At the ML-HSE06 level, H in an interstitial position (Hᵢ) in RbLiMoO₄ [Cc, No. 9] (remark: further charges may be stable) shows an acceptor level (0/-) above E_v of 5.15 eV.
According to ML-HSE06, Si-site Ga (Ga_Si) in ordered SiSe₁.₅S₀.₅ [Cm, No. 8] (remark: further charges may be stable) has an acceptor level (0/-) above E_v of 0.72 eV.
At the ML-r²SCAN with HSE06 band edges level, S-site As (As_S) in ordered Cd₀.₅Zn₀.₅S [Pna2₁, No. 33] (remark: further charges may be stable) shows an acceptor level (0/-) above E_v of 1.18 eV.
According to ML-DD-RSH-CAM, Cr-site Sn (Sn_Cr) in CuAlCr₄Se₈ [F-43m, No. 216] (remark: further charges may be stable) has an acceptor level (0/-) above E_v of 1.19 eV.